Values estimated by a neural network for possibly hypothetical materials (not calculations):

[ML-r²SCAN] Ag2Sn2Bi (P4/mbm): formation energy per atom = 0.2 eV atom⁻¹
[ML-r²SCAN] amorphous SiO2/La2O3-doped ZrO2 (18.8 mol% SiO2 and 4.7 mol% La2O3) (remark: a learned potential made the glass): static relative permittivity εr = 20